Estimates from a network trained on simulations for real and hypothetical materials

Task: estimate the ML-HSE06 with spin–orbit coupling result for the InGaSb (In fraction 0.0625)/InAsP (P fraction 0.5) heterojunction grown on GaSb(001) (remark: this method failed a lab check).
Answer: Ev(In₀.₀₆₂₅Ga₀.₉₃₇₅Sb) - Ev(InAs₀.₅P₀.₅) 0.7 eV

Task: estimate the ML-HSE06 with spin–orbit coupling result for the AlGaN (Al fraction 0.1875)/InGaN (In fraction 0.375) heterojunction grown on Al₀.₁₈₇₅Ga₀.₈₁₂₅N(101̄0) (remark: this method failed a lab check).
Answer: Ev(Al₀.₁₈₇₅Ga₀.₈₁₂₅N) - Ev(In₀.₃₇₅Ga₀.₆₂₅N) -0.5 eV

Q: What does ML-HSE06 with spin–orbit coupling give for the InAlSb (In fraction 0.0625)/InAs heterojunction grown on In₀.₇₅Al₀.₂₅As(001) (remark: this method failed a lab check)?
A: The Ev(In₀.₀₆₂₅Al₀.₉₃₇₅Sb) - Ev(InAs) is 0.3 eV.

Task: estimate the ML-HSE06 with spin–orbit coupling result for the InP/In₀.₄₃₇₅Al₀.₄₃₇₅Ga₀.₁₂₅As₀.₈₁₂₅Sb₀.₁₈₇₅ heterojunction grown on AlAs₀.₄₃₇₅Sb₀.₅₆₂₅(110) (remark: this method failed a lab check).
Answer: Ev(InP) - Ev(In₀.₄₃₇₅Al₀.₄₃₇₅Ga₀.₁₂₅As₀.₈₁₂₅Sb₀.₁₈₇₅) -0.4 eV

Q: What does ML-HSE06 with spin–orbit coupling give for the In₀.₉₃₇₅Ga₀.₀₆₂₅As₀.₉₃₇₅Sb₀.₀₆₂₅/InAlAs (In fraction 0.4375) heterojunction grown on InP(001) (remark: this method failed a lab check)?
A: The Ev(In₀.₉₃₇₅Ga₀.₀₆₂₅As₀.₉₃₇₅Sb₀.₀₆₂₅) - Ev(In₀.₄₃₇₅Al₀.₅₆₂₅As) is 0.5 eV.

Task: estimate the ML-HSE06 with spin–orbit coupling result for the AlGaAs (Al fraction 0.25)/In₀.₁₂₅Al₀.₆₂₅Ga₀.₂₅As₀.₃₇₅Sb₀.₆₂₅ heterojunction grown on InP(001) (remark: this method failed a lab check).
Answer: Ev(Al₀.₂₅Ga₀.₇₅As) - Ev(In₀.₁₂₅Al₀.₆₂₅Ga₀.₂₅As₀.₃₇₅Sb₀.₆₂₅) -0.3 eV

Task: estimate the ML-HSE06 with spin–orbit coupling result for the InGaSb (In fraction 0.3125)/AlAsP (P fraction 0.6875) heterojunction grown on InP(110) (remark: this method failed a lab check).
Answer: Ev(In₀.₃₁₂₅Ga₀.₆₈₇₅Sb) - Ev(AlAs₀.₃₁₂₅P₀.₆₈₇₅) 1.6 eV

Q: What does ML-HSE06 with spin–orbit coupling give for the ZnSe/AlGaAs (Al fraction 0.9375) heterojunction grown on GaAs(001) (remark: this method failed a lab check)?
A: The Ev(ZnSe) - Ev(Al₀.₉₃₇₅Ga₀.₀₆₂₅As) is -0.5 eV.

Q: What does ML-HSE06 with spin–orbit coupling give for the GaAsP (P fraction 0.625)/AlGaP (Al fraction 0.25) heterojunction grown on GaAs(001) (remark: this method failed a lab check)?
A: The Ev(GaAs₀.₃₇₅P₀.₆₂₅) - Ev(Al₀.₂₅Ga₀.₇₅P) is 0.3 eV.

Q: What does ML-HSE06 with spin–orbit coupling give for the InGaP (In fraction 0.125)/GaAsP (P fraction 0.4375) heterojunction grown on GaAs(001) (remark: this method failed a lab check)?
A: The Ev(In₀.₁₂₅Ga₀.₈₇₅P) - Ev(GaAs₀.₅₆₂₅P₀.₄₃₇₅) is -0.2 eV.

Q: What does ML-HSE06 with spin–orbit coupling give for the InAlAs (In fraction 0.1875)/InAlAs (In fraction 0.6875) heterojunction grown on Si₀.₂₅Ge₀.₇₅(001) (remark: this method failed a lab check)?
A: The Ev(In₀.₁₈₇₅Al₀.₈₁₂₅As) - Ev(In₀.₆₈₇₅Al₀.₃₁₂₅As) is -0.4 eV.

Task: estimate the ML-HSE06 with spin–orbit coupling result for the InGaAs (In fraction 0.1875)/In₀.₅₆₂₅Ga₀.₄₃₇₅As₀.₃₇₅P₀.₆₂₅ heterojunction grown on Ge(110) (remark: this method failed a lab check).
Answer: Ev(In₀.₁₈₇₅Ga₀.₈₁₂₅As) - Ev(In₀.₅₆₂₅Ga₀.₄₃₇₅As₀.₃₇₅P₀.₆₂₅) 0.2 eV

Task: estimate the ML-HSE06 with spin–orbit coupling result for the SiGe (Ge fraction 0.25)/SiGe (Ge fraction 0.5) heterojunction grown on Si(001) (remark: this method failed a lab check).
Answer: Ev(Si₀.₇₅Ge₀.₂₅) - Ev(Si₀.₅Ge₀.₅) -0.3 eV

Task: estimate the ML-HSE06 with spin–orbit coupling result for the InAlP (In fraction 0.625)/GaAsSb (Sb fraction 0.5) heterojunction grown on InP(001) (remark: this method failed a lab check).
Answer: Ev(In₀.₆₂₅Al₀.₃₇₅P) - Ev(GaAs₀.₅Sb₀.₅) -0.9 eV

Q: What does ML-HSE06 with spin–orbit coupling give for the In₀.₅Ga₀.₅As₀.₀₆₂₅Sb₀.₉₃₇₅/InAlSb (In fraction 0.25) heterojunction grown on InAs₀.₆₂₅P₀.₃₇₅(001) (remark: this method failed a lab check)?
A: The Ev(In₀.₅Ga₀.₅As₀.₀₆₂₅Sb₀.₉₃₇₅) - Ev(In₀.₂₅Al₀.₇₅Sb) is 0.4 eV.

Q: What does ML-HSE06 with spin–orbit coupling give for the AlGaAs (Al fraction 0.8125)/SiSn (Sn fraction 0.09375) heterojunction grown on Ge(001) (remark: this method failed a lab check)?
A: The Ev(Al₀.₈₁₂₅Ga₀.₁₈₇₅As) - Ev(Si₀.₉₀₆₂₅Sn₀.₀₉₃₇₅) is -0.5 eV.